Estimates, from a fitted model

# ML-estimated electronic dielectric constant; ML-estimated Young's modulus [gigapascals]
Mg₃Be₄SnP₆ (magnesium beryllium tin phosphide) 9.3, 123
AgBr₀.₉Cl₀.₁ 4.61, 22.8
Fe₆O₁₁Se 5.5, 160
MgSnP₂ (magnesium tin phosphide) 7.9, 74
Mg₀.₁Nb₁.₉Pb₁.₈₃O₆.₃₉ (magnesium niobium lead oxide) 5.8, 104
NaBr₀.₁Cl₀.₉ 2.38, 34.0
Ag₂₀Rb₃Te₁₃ (Fm3̄) 9.7, 30.2
AgCu₅S₅Sb 9.4, 55
S₃Sb₁₀Sn₈Te₂₀ 35.9, 46.1
CaCe₄Cu₃O₁₂ (calcium cerium copper oxide) (Im3̄) 7.0, 192
Gd₂Mn₃O₉ (gadolinium manganese oxide) 5.9, 215
Nb2Sr8O13 3.81, 139
BaMnO₈V₂ 4.43, 80
CdGeHfO₅ 3.65, 138
AlGa7As8 10.6, 109
MnFeF₅ (manganese iron fluoride) 2.43, 75